Neural-network predictions for possibly hypothetical materials

Q: What does ML-DFT-r2SCAN give for one indium and one vanadium atom with their lattice sites swapped in InV<sub>3</sub> [Pmmn] (charge: 0)?
A: The energy to exchange two nearby atoms is 0.96 eV.

Task: estimate the ML-DFT-r2SCAN result for the (Cu_Ta + Ta_Cu) defect complex in Cu<sub>3</sub>OSe<sub>3</sub>Ta [R3m] (charge: 0).
Answer: energy to exchange two nearby atoms 3.45 eV

Q: What does ML-r2SCAN+rVV10 give for the (Hf_Te + Te_Hf) defect complex in HfO<sub>8</sub>Te<sub>2</sub> [P-31c] (charge: 0)?
A: The energy to exchange two nearby atoms is 1.95 eV.

Task: estimate the ML-DFT-r2SCAN result for the (F_N + N_F) defect complex in FNSr<sub>2</sub> [R-3m] (charge: 0).
Answer: energy to exchange two nearby atoms 1.13 eV

Task: estimate the ML-DFT-r2SCAN result for the (Ga_Ni + Ni_Ga) defect complex in GaNi<sub>2</sub>Ti [Fm-3m] (charge: 0).
Answer: energy to exchange two nearby atoms 1.44 eV

Q: What does ML-DFT-r2SCAN give for the (Y_Rh + Rh_Y) defect complex in Rh<sub>3</sub>Y [Pm-3m] (charge: 0)?
A: The energy to exchange two nearby atoms is 2.37 eV.

Q: What does ML-DFT-r2SCAN give for the (Sn_Zr + Zr_Sn) defect complex in Sn<sub>3</sub>Zr<sub>2</sub> [Fdd2] (charge: 0)?
A: The energy to exchange two nearby atoms is 2.39 eV.

Task: estimate the ML-DFT-r2SCAN result for the (Mn_Sn + Sn_Mn) defect complex in Ir<sub>2</sub>MnSn [Fm-3m] (charge: 0).
Answer: energy to exchange two nearby atoms 0.88 eV

Q: What does ML-DFT-r2SCAN give for the (Hf_Ta + Ta_Hf) defect complex in HfSc<sub>3</sub>Ta [Cmcm] (charge: 0)?
A: The energy to exchange two nearby atoms is -0.06 eV.

Q: What does ML-DFT-r2SCAN give for Mg and Ti on each other's sites in Mg3TiAu2 [Fd-3m] (charge: 0)?
A: The energy to exchange two nearby atoms is 0.94 eV.

Task: estimate the ML-r2SCAN+U result for Ti and Sn on each other's sites in TiSnF6 [R-3] (charge: 0).
Answer: energy to exchange two nearby atoms 2.73 eV

Q: What does ML-DFT-r2SCAN give for paired Be-on-Cd and Cd-on-Be antisites in BeCdSn2P4 [I-4] (charge: 0)?
A: The energy to exchange two nearby atoms is 0.04 eV.

Task: estimate the ML-DFT-r2SCAN result for the (F_S + S_F) defect complex in AgFSSr [P4/nmm] (charge: 0).
Answer: energy to exchange two nearby atoms 3.19 eV

Task: estimate the ML-DFT-r2SCAN result for Ni and Zr on each other's sites in Zr3Ni [P42/m] (charge: 0).
Answer: energy to exchange two nearby atoms 1.96 eV

Q: What does ML-DFT-r2SCAN give for the (Cu_Ti + Ti_Cu) defect complex in CuHf<sub>2</sub>N<sub>10</sub>Ti<sub>14</sub> [P4<sub>2</sub>nm] (charge: 0)?
A: The energy to exchange two nearby atoms is 2.49 eV.

Task: estimate the ML-DFT-r2SCAN result for Sc and Ga on each other's sites in SrSc2Ga4 [Immm] (charge: 0).
Answer: energy to exchange two nearby atoms 2.01 eV

Q: What does ML-r2SCAN+rVV10 give for Sb and Ga on each other's sites in CdGaSbTe [I212121] (charge: 0)?
A: The energy to exchange two nearby atoms is 1.81 eV.

Q: What does ML-DFT-r2SCAN give for the (Ni_Gd + Gd_Ni) defect complex in GdNi [Pnma] (charge: 0)?
A: The energy to exchange two nearby atoms is 3.82 eV.

Task: estimate the ML-DFT-r2SCAN result for the (Al_Cr + Cr_Al) defect complex in AlBeCrO<sub>4</sub> [P4<sub>1</sub>22] (charge: 0).
Answer: energy to exchange two nearby atoms 0.26 eV

Q: What does ML-DFT-r2SCAN give for Fe and Se on each other's sites in Sc5Fe2Se2 [Cmce] (charge: 0)?
A: The energy to exchange two nearby atoms is 1.76 eV.

Q: What does ML-DFT-r2SCAN give for C and W on each other's sites in TiVW2C4 [P-3m1] (charge: 0)?
A: The energy to exchange two nearby atoms is 11.30 eV.

Q: What does ML-DFT-r2SCAN give for the (Ga_Cr + Cr_Ga) defect complex in Cr<sub>2</sub>Ga<sub>20</sub>La [Fd-3m] (charge: 0)?
A: The energy to exchange two nearby atoms is 1.63 eV.

Q: What does ML-DFT-r2SCAN give for the (Ru_Ti + Ti_Ru) defect complex in Ru<sub>3</sub>Si<sub>2</sub>Ti [P4/mmm] (charge: 0)?
A: The energy to exchange two nearby atoms is 1.73 eV.

Task: estimate the ML-DFT-r2SCAN result for the (Zn_Mo + Mo_Zn) defect complex in MoPZn [Pnma] (charge: 0).
Answer: energy to exchange two nearby atoms 2.37 eV